Estimates, from a fitted model

# ML-estimated volume per atom [Å³/atom]; ML-estimated formation enthalpy [eV/atom]
Ba3Ho2P4S15.2Ca0.8 24.4, -1.53
monoclinic MnH4C2Cl2N4 [No. 14] 13.03, -0.32
AgC2O2N2F4I 16.58, -0.80
BaZn7Se8 23.9, -1.03
monoclinic Eu2Al5Au2 [No. 11] 20.8, -0.61
Fe2CrGe 11.76, -0.08
P2H5SN2O6 10.29, -1.27
Nb2.6Ta0.4Co1.005S6 17.00, -1.16
Pd5Cd0.97Zn0.03Se 16.11, -0.28
K6Sn2Te7 40.0, -0.90
CrInAu2 17.39, -0.18
GdTc2 18.55, -0.13
LiSrBN2 13.55, -1.13
Sr5Al2As6 27.5, -1.13
SrNiSn 24.7, -0.49
Ca7Dy3O2 28.7, -1.13